Surrogate-model predictions (not calculations).

crystal, space group, method, result
NbV5Pd3, C2/m, ML-r²SCAN, interband ε2 (2 eV) 30
Mg2HgPb, P63/mmc, ML-r2SCAN+rVV10, magnetic moment 0.00 μB per atom